F-43m BAs(110)/P-3m1 Ti2O(0001) / ML-r2SCAN+rVV10 (remark: this method failed a lab check) / work of separation 3.63 J/m²
P4/mbm Hf3Si2(100)/Pnnm RuSb2(110), lattice match 2 / ML-r2SCAN+rVV10 (remark: this method failed a lab check) / work of separation 2.77 J/m²
Fd-3m LaNi2(111)/Pnma Sb2Se3(100) / ML-r2SCAN+rVV10 (remark: this method failed a lab check) / work of separation 2.45 J/m²
Fm-3m SrTe(100)/F-43m ZnSe(110) / ML-r2SCAN+rVV10 (remark: this method failed a lab check) / work of separation 0.31 J/m²
Pm-3m CsPbF3(100)/Cmcm BaZnOS(010) / ML-r2SCAN+rVV10 (remark: this method failed a lab check) / work of separation 0.51 J/m²
Fm-3m Co(110) on Fm-3m GeTe(110) / ML-r2SCAN+rVV10 (remark: this method failed a lab check) / work of separation 2.56 J/m²
Fm-3m Rh(111)/R-3c Al2O3(01-12), lattice match 2 / ML-r2SCAN+rVV10 (remark: this method failed a lab check) / work of separation 1.60 J/m²
Pnma BiCuS2(100)/P6/mmm TaB2(0001) / ML-r2SCAN+rVV10 (remark: this method failed a lab check) / work of separation 2.94 J/m²